Within ML-DFT (r2SCAN), Sr2Pt3As (No. 166) is found to have an interband contribution to ε2 at 0.5 eV of 58.
Pmmn TaNi3(100) on I4/mcm Mo5Si3(101), fit 3 was studied in ML-r2SCAN+rVV10, where its V_CPD equals 0.5 eV.
PdV2O6 (P-31m) was studied in ML-DFT (r2SCAN), where its cohesive energy equals 5.4 eV/atom.
LaPoCl (Pmmn) was studied in ML-r2SCAN+rVV10, where its valence-band separation Ev1 − Ev2 equals 0.20 eV.
Within ML-r2SCAN shifted to the HSE06 gap, Cs3CeNpSnF13 (P21/c) is found to have an Abbe's number of 63.
Within ML-DFT (r2SCAN), YZrNi4 (No. 216) is found to have a 650 nm reflectance of 68 %.
LaY2SbO6 (No. 6) was studied in ML-r2SCAN+U and HSE06, where its optical reflectivity at photon energies below Eg equals 0.12.
Within ML-DFT (r2SCAN), SrZn2Ga6 (No. 123) is found to have an optical absorption per unit volume of a small spherical particle in water between 400 and 700 nm of 6.6 μm²/μm³.